At the ML-r2SCAN with HSE06 band edges level, Pd on P's site in SrP3 [C2/m] (remark: further charges may be stable) shows a transition level above valence band (0/-1) of 0.47 eV.

At the ML-r2SCAN with HSE06 band edges level, C on P's site in IrP3 [Im-3] (remark: further charges may be stable) shows a transition level above valence band (0/-1) of 0.00 eV.

According to ML-r2SCAN+rVV10 with HSE06 band edges, Ca replacing Zn in zinc selenide [P63mc, no. 186] (remark: further charges may be stable) has a transition level above valence band (0/-1) of 2.98 eV.

At the ML-r2SCAN with HSE06 band edges level, Ta on Zr's site in RbZrF5 [Cmce] (remark: further charges may be stable) shows a transition level above valence band (0/-1) of 8.00 eV.

At the ML-r2SCAN with HSE06 band edges level, Li replacing Ca in Ca4TiN4 [P-1, no. 2] (remark: further charges may be stable) shows a transition level above valence band (0/-1) of 0.47 eV.

According to ML-r2SCAN+rVV10 with HSE06 band edges, Ru on Hg's site in Mg3HgSe4 [P-43m] (remark: further charges may be stable) has a transition level above valence band (0/-1) of 2.39 eV.

At the ML-r2SCAN with HSE06 band edges level, Zn replacing Al in half-Heusler LiAlGe (remark: further charges may be stable) shows a transition level above valence band (0/-1) of 0.01 eV.

According to ML-DD-RSH-CAM, N on S's site in CaSi2Sn2Rh2S6 [Pbca] (remark: further charges may be stable) has a transition level above valence band (0/-1) of 0.05 eV.

According to ML-r2SCAN with HSE06 band edges, Al replacing La in LaTa2O5N [Pnma, no. 62] (remark: further charges may be stable) has a transition level above valence band (0/-1) of 3.33 eV.

According to ML-r2SCAN with HSE06 band edges, Cr replacing Ti in titanium(IV) nitride [I-43d, no. 220] (remark: further charges may be stable) has a transition level above valence band (0/-1) of 0.59 eV.

At the ML-r2SCAN with HSE06 band edges level, Sb replacing Ge in eulytine-type bismuth germanate (remark: further charges may be stable) shows a transition level above valence band (0/-1) of 2.87 eV.

According to ML-HSE06, Ta replacing O in Ca5Ge3O11 [P-1, no. 2] (remark: further charges may be stable) has a transition level above valence band (0/-1) of 3.76 eV.

According to ML-HSE06, a Mg-on-Cu antisite in CuMg2BS4 [Pmn21, no. 31] (remark: further charges may be stable) has a transition level above valence band (0/-1) of 3.40 eV.

At the ML-r2SCAN+rVV10 with HSE06 band edges level, the Se vacancy in gallium(III) selenide [P4/nmm, no. 129] (remark: further charges may be stable) shows a transition level above valence band (0/-1) of 1.37 eV.

According to ML-r2SCAN+rVV10 with HSE06 band edges, Br replacing S in barium trisulfide [P-421m, no. 113] (remark: further charges may be stable) has a transition level above valence band (0/-1) of 1.27 eV.

According to ML-HSE06, Co replacing Mg in Mg3Ta2O8 [Cmce, no. 64] (remark: further charges may be stable) has a transition level above valence band (0/-1) of 5.37 eV.

According to ML-HSE06, N replacing O in GaInO3 [C2/m, no. 12] (remark: further charges may be stable) has a transition level above valence band (0/-1) of 2.47 eV.

At the ML-r2SCAN with HSE06 band edges level, Cl replacing S in C28H36S2 [P-1, no. 2] (remark: further charges may be stable) shows a transition level above valence band (0/-1) of 3.18 eV.

At the ML-HSE06 level, Se replacing Br in VN3S2Br2 [P-1, no. 2] (remark: further charges may be stable) shows a transition level above valence band (0/-1) of 1.25 eV.

According to ML-r2SCAN+rVV10 with HSE06 band edges, Co replacing Mg in ordered Mg0.2Hg0.8S [R3m, no. 160] (remark: further charges may be stable) has a transition level above valence band (0/-1) of 1.22 eV.

According to ML-HSE06, the B vacancy in Ba2Al3BS8 [Pm, no. 6] (remark: further charges may be stable) has a transition level above valence band (0/-1) of 1.37 eV.

According to ML-DD-RSH-CAM, Zn on Si's site in Si3N4 [Fd-3m] (remark: further charges may be stable) has a transition level above valence band (0/-1) of 1.02 eV.

At the ML-PBE0 level, Be replacing B in C4H8B8N2 [Fmm2, no. 42] (remark: further charges may be stable) shows a transition level above valence band (0/-1) of 2.21 eV.

According to ML-r2SCAN with HSE06 band edges, C replacing As in ZnAlAsSe [R3m, no. 160] (remark: further charges may be stable) has a transition level above valence band (0/-1) of 0.06 eV.

At the ML-DD-RSH-CAM level, N replacing O in O-form diphosphorus pentoxide (remark: further charges may be stable) shows a transition level above valence band (0/-1) of 4.44 eV.

According to ML-HSE06, C replacing P in LaSiP3 [P21/c, no. 14] (remark: further charges may be stable) has a transition level above valence band (0/-1) of 0.40 eV.

At the ML-r2SCAN with HSE06 band edges level, interstitial F in Fr3AlF6 [Fm-3m, no. 225] (remark: further charges may be stable) shows a transition level above valence band (0/-1) of 2.47 eV.

According to ML-r2SCAN+rVV10 with HSE06 band edges, the Hf vacancy in HfSnTe4 [Cmc21, no. 36] (remark: further charges may be stable) has a transition level above valence band (0/-1) of 0.23 eV.

According to ML-HSE06, the Sb vacancy in MgSb2Se4 [R-3m, no. 166] (remark: further charges may be stable) has a transition level above valence band (0/-1) of 0.00 eV.

According to ML-r2SCAN with HSE06 band edges, N replacing Se in copper selenophosphate [Pmn21, no. 31] (remark: further charges may be stable) has a transition level above valence band (0/-1) of 0.03 eV.

At the ML-r2SCAN+rVV10 with HSE06 band edges level, Cr replacing W in WO(P2O7) [C2/m, no. 12] (remark: further charges may be stable) shows a transition level above valence band (0/-1) of 2.04 eV.

At the ML-HSE06 level, N replacing O in silver metaphosphate [P-1, no. 2] (remark: further charges may be stable) shows a transition level above valence band (0/-1) of 1.35 eV.